Estimated by a model fitted to DFT

Q: What does ML-estimated r2SCAN+rVV10 give for tetragonal ZrH2 (112) deposited on hexagonal La (0001)?
A: The interfacial work of separation is 2.2 J m-2.

Q: What does ML-estimated r2SCAN+rVV10 give for cubic YB6 (111) deposited on tetragonal Nb5Si3 (110)?
A: The interfacial work of separation is 3.1 J m-2.

Task: estimate the ML-estimated r2SCAN+rVV10 result for tetragonal Zr3Te (110) deposited on cubic TaIr3 (100).
Answer: interfacial work of separation 5.8 J m-2

Q: What does ML-estimated r2SCAN+rVV10 give for Pb(001) on Ni2B(112) (CuAl2 structure) (remark: this method has passed no lab check, and failed one on pairs that react)?
A: The interfacial work of separation is 2.2 J m-2.

Q: What does ML-estimated r2SCAN+rVV10 give for rhombohedral BaNiF6 (10-10) deposited on tetragonal K2PdCl4 (001)?
A: The interfacial work of separation is 0.6 J m-2.

Task: estimate the ML-estimated r2SCAN+rVV10 result for Fd-3m LuIr2(110) on Imm2 Cu2SnTe3(010).
Answer: interfacial work of separation 2.4 J m-2

Q: What does ML-estimated r2SCAN+rVV10 give for 3C-Ag (111) deposited on trigonal Ag2BaS2 (0001) (remark: this method failed a lab check: work of separation)?
A: The interfacial work of separation is 1.1 J m-2.

Q: What does ML-estimated r2SCAN+rVV10 give for body-centered cubic Li (100) deposited on orthorhombic HfSi (210)?
A: The interfacial work of separation is 1.6 J m-2.

Task: estimate the ML-estimated r2SCAN+rVV10 result for hexagonal NbSe2 (0001) deposited on TiSi2 (010) [Cmcm].
Answer: interfacial work of separation 1.9 J m-2

Q: What does ML-estimated r2SCAN+rVV10 give for tetragonal Pt2Si (112) deposited on rhombohedral Y2C (0001)?
A: The interfacial work of separation is 3.5 J m-2.

Task: estimate the ML-estimated r2SCAN+rVV10 result for Fm-3m ErAs(100) on P63/mmc Cr2AlC(0001).
Answer: interfacial work of separation 2.8 J m-2

Q: What does ML-estimated r2SCAN+rVV10 give for rhombohedral PtTe (0001) deposited on tetragonal TeO2 (110) (remark: this method failed a lab check: work of separation)?
A: The interfacial work of separation is 0.3 J m-2.

Q: What does ML-estimated r2SCAN+rVV10 give for tetragonal CuInS2 (110) deposited on cubic AlAs (100)?
A: The interfacial work of separation is 1.2 J m-2.

Q: What does ML-estimated r2SCAN+rVV10 give for V (110)/rock salt-type MgO (110) (remark: this method failed a lab check: a work of adhesion's change between two substrates)?
A: The interfacial work of separation is 2.9 J m-2.

Task: estimate the ML-estimated r2SCAN+rVV10 result for tetragonal CrO2 (101) deposited on orthorhombic Ca2SnO4 (111) (remark: this method failed a lab check: work of separation).
Answer: interfacial work of separation 1.7 J m-2

Task: estimate the ML-estimated r2SCAN+rVV10 result for R-3m PtCoO2(0001) on Pca21 HfO2(110) (remark: this method failed a lab check: work of separation).
Answer: interfacial work of separation 3.4 J m-2

Task: estimate the ML-estimated r2SCAN+rVV10 result for cubic HoTl (110) deposited on rhombohedral RbSmS2 (10-14) (remark: this method failed a lab check: work of separation).
Answer: interfacial work of separation 1.1 J m-2

Task: estimate the ML-estimated r2SCAN+rVV10 result for tetragonal AgLaOS (001) deposited on orthorhombic KO (111).
Answer: interfacial work of separation 0.8 J m-2

Task: estimate the ML-estimated r2SCAN+rVV10 result for hexagonal Hf (10-11) deposited on tetragonal AlGaAs2 (001) [zincblende (100)] (remark: this method failed a lab check: work of separation).
Answer: interfacial work of separation 2.6 J m-2

Q: What does ML-estimated r2SCAN+rVV10 give for Imma Zn2SnO4(001) [spinel (100)] on P-4m2 AlInAs2(100) [zincblende (110)]?
A: The interfacial work of separation is 1.8 J m-2.

Q: What does ML-estimated r2SCAN+rVV10 give for Pbca ZnSb(010) on P21/c ZrO2(111)?
A: The interfacial work of separation is 0.6 J m-2.

Q: What does ML-estimated r2SCAN+rVV10 give for hexagonal close-packed Os (10-11) deposited on fcc Cu (110)?
A: The interfacial work of separation is 4.1 J m-2.

Q: What does ML-estimated r2SCAN+rVV10 give for Ir (001)/anti-CdI2-type Nb2C (01−12) (remark: this method has passed no lab check, and failed one on pairs that react)?
A: The interfacial work of separation is 5 J m-2.

Q: What does ML-estimated r2SCAN+rVV10 give for face-centered cubic Au (100) deposited on rhombohedral Cs2O (10-14) (remark: this method failed a lab check: work of separation)?
A: The interfacial work of separation is 0.7 J m-2.

Task: estimate the ML-estimated r2SCAN+rVV10 result for orthorhombic Ru5Si3 (010) deposited on orthorhombic PdSi (101).
Answer: interfacial work of separation 3.3 J m-2

Q: What does ML-estimated r2SCAN+rVV10 give for Cmmm BiTi8O7(010) on P63/mmc Hf(0001)?
A: The interfacial work of separation is 2.9 J m-2.

Q: What does ML-estimated r2SCAN+rVV10 give for P63/mmc Ta2AlC(0001) on P6/mmm ScB2(10-11)?
A: The interfacial work of separation is 4.3 J m-2.

Task: estimate the ML-estimated r2SCAN+rVV10 result for Pm-3m LaMg(110) on I-42d ZnCN2(110) (remark: this method failed a lab check: work of separation).
Answer: interfacial work of separation 1.3 J m-2

Task: estimate the ML-estimated r2SCAN+rVV10 result for cubic Rb2TeCl6 (111) deposited on hexagonal CaAgAs (10-10).
Answer: interfacial work of separation 1 J m-2

Task: estimate the ML-estimated r2SCAN+rVV10 result for B2 HoHg (100) deposited on orthorhombic Bi2TeO6 (010) (remark: this method failed a lab check: work of separation).
Answer: interfacial work of separation 5.3 J m-2

Q: What does ML-estimated r2SCAN+rVV10 give for tetragonal SnO2 (100) deposited on β-TeO3 (01-12)?
A: The interfacial work of separation is 1.7 J m-2.

Q: What does ML-estimated r2SCAN+rVV10 give for hexagonal InGaO3 (0001) deposited on monoclinic ScAl3N4 (010) [wurtzite (11-20)]?
A: The interfacial work of separation is 2.9 J m-2.